Surrogate-model predictions

estimated hybrid DFT (HSE06) predicts that the (W$_{\mathrm{Ga}}$ + In$_{\mathrm{Ga}}$) complex in wurtzite GaN has a binding energy (positive if they attract) (In_Ga(0) + W_Ga(+1) → In_Ga–W_Ga(+1)) of 0.06 eV.

ML-hybrid DFT (HSE06) predicts that the (N$_{\mathrm{i}}$ + Cu$_{\mathrm{i}}$) complex in zinc-blende GaAs (space group F$\bar{4}$3m) has a binding energy (positive if they attract) (Fermi level at mid-gap) of 0.98 eV.

surrogate hybrid DFT (HSE06) gives the (C$_{\mathrm{i}}$ + Ca$_{\mathrm{Hf}}$) complex in ordered Hf$_{0.5}$Zr$_{0.5}$O$_2$ (space group Pc) (compositionally ordered alloy) a binding energy (positive if they attract) (Ca_Hf(-2) + C_i(0) → Ca_Hf–C_i(-2)) of 0.51 eV.

estimated hybrid DFT (HSE06) gives the (Co$_{\mathrm{i}}$ + C$_{\mathrm{Ge}}$) complex in rutile GeO$_2$ (space group P4$_2$/mnm) a binding energy (positive if they attract) (C_Ge(0) + Co_i(+2) → C_Ge–Co_i(+2)) of 1.27 eV.

ML-estimated hybrid DFT (HSE06) predicts that the (Ta$_{\mathrm{Hf}}$ + Sc$_{\mathrm{Hf}}$) complex in baddeleyite-type HfO$_2$ (remark: shallow levels aren't counted) has a transition level above valence band (+1/0) of 0.34 eV.

ML-estimated hybrid DFT (HSE06) predicts that Se on O's site next to interstitial Be in alpha-quartz SiO2 (space group P3221) has a binding energy (positive if they attract) (Se_O(0) + Be_i(0) → Se_O–Be_i(0)) of 0.53 eV.

surrogate hybrid DFT (HSE06) predicts that the (Fe$_{\mathrm{i}}$ + Ti$_{\mathrm{Si}}$) complex in diamond cubic Si (space group Fd$\bar{3}$m) has a binding energy (positive if they attract) (between neutral defects) of 0.26 eV.

surrogate hybrid DFT (HSE06) predicts that Ni on C's site next to interstitial Be in 4H-SiC (space group P63mc) has a binding energy (positive if they attract) (between neutral defects) of 2.42 eV.

ML-DFT (r2SCAN) gives Fe migration by the interstitial mechanism in Sc2O3 (space group Ia-3) (bixbyite, charge 0) a migration barrier of 0.92 eV.

ML-predicted hybrid DFT (HSE06) gives Cu on Zr's site next to interstitial Co in ZrSiO4 (space group I41/amd) a binding energy (positive if they attract) (Cu_Zr(-1) + Co_i(+2) → Cu_Zr–Co_i(+1)) of 2.58 eV.

estimated hybrid DFT (HSE06) gives the (C$_{\mathrm{i}}$ + Nb$_{\mathrm{Ge}}$) complex in Ge-I (remark: shallow levels aren't counted) a transition level above valence band (0/-1) of 0.66 eV.

ML-predicted DFT (r2SCAN) gives vacancy-mediated Ge diffusion on the Si sublattice in fluorite-type NiSi$_2$ a migration barrier of 1.59 eV.